Surrogate-model predictions (not simulated directly):

With ML-HSE06 on a learned potential's paths, we obtain for Zn migration by the vacancy mechanism in Zn8TeSe7 in F-43m (charge: 2, path: the easiest) a diffusion barrier of 1.20 eV.
With ML-DFT-r2SCAN, we obtain for a dilute Ti solute in Mo in Im-3m a solution energy E_sol (elemental solute reference) of -0.98 eV.
Calculations on orthorhombic Ba2PdH4 in Pnma, No. 62 with ML-DFT-r2SCAN (remark: without LO-TO splitting) yield a highest Γ-point phonon frequency of 1383 cm^-1.
With ML-r2SCAN+U, we obtain for Ti and Pd on each other's sites in PdTiO2 in R-3m (charge: 0) a formation energy of a close antisite pair of 3.69 eV.
Calculations on a neutral oxygen vacancy in tetragonal Ru3O4 in P4_2/mbc, No. 135 (O-rich regime) with ML-DFT-r2SCAN yield a defect formation energy of 3.68 eV.
Calculations on Y2HfAl9 in P4/mmm with ML-DFT-r2SCAN yield a shear modulus of 71 GPa.
With ML-r2SCAN+rVV10 with HSE06 band edges, we obtain for the interface between Nb (110) and Y2Si2O7 (110) an Ec − EF at the interface of 1.79 eV.
With ML-DFT-HSE06, we obtain for yttrium-site zirconium in monoclinic YCuSe2 in C2/m, No. 12 (remark: further charges may be stable) a (1−/0) charge transition level above the VBM of 1.90 eV.
Calculations on La2Co7Ga3 in P2/m with ML-DFT-r2SCAN yield a ρ(300 K) of 62 μΩ-cm.
With ML-DFT-r2SCAN, we obtain for a (010)-oriented surface of orthorhombic Nb4Ti2Si5 in Ibam, No. 72 an electron work function of 4.43 eV.
Calculations on ZrRu2O6 in Cm with ML-DFT-r2SCAN yield a valence-band hole effective mass of 4.2 m₀.
With ML-r2SCAN with HSE06's shift, we obtain for glassy (HfO2)0.848(Y2O3)0.087(SiO2)0.065 (remark: a learned potential made the glass; this method failed a lab check) a predicted E_Tauc of 5.55 eV.
Calculations on monoclinic La15Ti14Ga6Co3Ge2 in P2/m, No. 10 with ML-DFT-r2SCAN yield an incompressibility of 60 GPa.
With ML-DFT-PBEsol, we obtain for hexagonal La10Si8N3 in P-62m, No. 189 an E_f of -0.94 eV atom⁻¹.
With ML-DFT-r2SCAN, we obtain for Pd3Sn deposited on InGaAs2 (001) an interfacial energy per unit area (γ_int) of 0.59 J/m2.
With ML-DFT-r2SCAN, we obtain for monoclinic Mg3Be2O5 in C2, No. 5 an E_f of -2.84 eV atom⁻¹.
Calculations on tetragonal Sr4Tb3Ga8Ge3Ir8Pd2 in P-4m2, No. 115 with ML-DFT-r2SCAN yield a shear modulus of 37.3 GPa.
Calculations on monoclinic K2RbNbWS6 in P2_1/m, No. 11 with ML-DFT-HSE06 yield a predicted energy gap of 1.04 eV.
Calculations on triclinic C14H11ClN2OS in P-1, No. 2 with ML-r2SCAN+rVV10 yield an E_f of -0.06 eV atom⁻¹.
With ML-r2SCAN+rVV10 with HSE06 band edges, we obtain for an orthorhombic InVO4 (010)/rhombohedral RbErS2 (0001) heterostructure (remark: 4f levels left out) a barrier height for holes going from InVO4 to RbErS2 of -3.67 eV.
Calculations on 1L-GaSe on an Os (0001) electrode with ML-r2SCAN+rVV10 with HSE06 band edges (remark: this method failed a lab check) yield an Ec − EF at the interface of 0.87 eV.
With ML-DFT-r2SCAN, we obtain for a (101)-oriented surface of orthorhombic CaNiGe2 in Cmcm, No. 63 an electron work function of 3.91 eV.
Calculations on a rhombohedral CuRhO2 (10-11)/SnO2 (001) (P4_2/nmc) heterostructure, coincidence cell 3 with ML-r2SCAN+rVV10 with HSE06 band edges yield a barrier height for holes going from CuRhO2 to SnO2 of 1.83 eV.
Calculations on melt-quenched amorphous W70Cu16Al14 (at.%) with ML-DFT-r2SCAN (remark: a learned potential made the glass) yield a formation energy per atom of 0.33 eV atom⁻¹.
With ML-G0W0 with spin-orbit coupling, we obtain for rhombohedral Na3AsTeSe3 in R3m, No. 160 a predicted energy gap of 1.96 eV.
Calculations on a (111)-oriented surface of cubic Ni3Ir in Pm-3m, No. 221 with ML-RPBE yield a RPBE-calculated oxygen adsorption energy ΔE_O* of 0.35 eV.
Calculations on rhombohedral La2NiTiO6 in R-3, No. 148 with ML-r2SCAN+U yield a valence-band hole effective mass of 2.62 m₀.
Calculations on CsLiZn2I6 in P21/m with ML-r2SCAN+rVV10 yield a predicted energy gap of 3.41 eV.
With ML-r2SCAN+rVV10, we obtain for glassy Ge29Sb38S33 (at.%) (remark: a learned potential made the glass) a mass density ρm of 4.74 g/cm3.
Calculations on a (-111)-oriented surface of triclinic Gd6Y2Mn2Ni6O21 in P-1, No. 2 with ML-r2SCAN+U yield a surface energy σ of 1.33 J/m2.
With ML-r2SCAN+rVV10, we obtain for glassy (SiO2)0.795(Nb2O5)0.205 (remark: a learned potential made the glass) a Young's modulus of elasticity of 59 GPa.
Calculations on fcc Pb (111) on top of tetragonal ZnF2 (100) with ML-r2SCAN+rVV10 (remark: this method failed a lab check) yield an ideal work of separation (W_sep) of 0.35 J/m2.